Estimated by a model fitted to DFT

ML-estimated r2SCAN+rVV10 predicts that R32 Ni3S2(21-31) on Pmc21 AlGaN2(100) [wurtzite (11-20)] (remark: this method failed a lab check: work of separation) has a work of separation of 0.8 J/m².